Surrogate-model predictions

compound, method, remark, work of separation [J/m²]
cubic YPt2(111) deposited on hexagonal Ru(0001), surrogate r²SCAN+rVV10, -, 4.1
cubic La(111) deposited on cubic LaPt2(111), surrogate r²SCAN+rVV10, -, 2.6
Pt(111) on Nb2C(01−12) (anti-CdI2 structure), surrogate r²SCAN+rVV10, "this method has passed no lab check, and failed one on pairs that react", 4.7
cubic KCl(100) deposited on monoclinic Ga2S3(010), surrogate r²SCAN+rVV10, -, 0.2
Li2O(111) with a CuAu(101) overlayer, surrogate r²SCAN+rVV10, this method failed a lab check: a work of adhesion's change between two substrates, 0.7
hexagonal ZnO(11-20) deposited on cubic HoN(100), surrogate r²SCAN+rVV10, -, 1.5
hexagonal Cd(10-10) deposited on cubic ErAs(100), surrogate r²SCAN+rVV10, -, 1
cubic V(111) deposited on orthorhombic Co2Si(001), surrogate r²SCAN+rVV10, -, 5.6
TaN(10-11) (P-6m2) deposited on hexagonal InN(11-20), surrogate r²SCAN+rVV10, this method failed a lab check: work of separation, 3.7
hexagonal Zr2N2S(0001) deposited on orthorhombic ZnCl2(100), surrogate r²SCAN+rVV10, -, 1.1
Pnma CaSnO3(001) on R-3m CdCN2(11-20), surrogate r²SCAN+rVV10, -, 1.3
tetragonal Mo2B(211) deposited on cubic YP(100), surrogate r²SCAN+rVV10, -, 2.6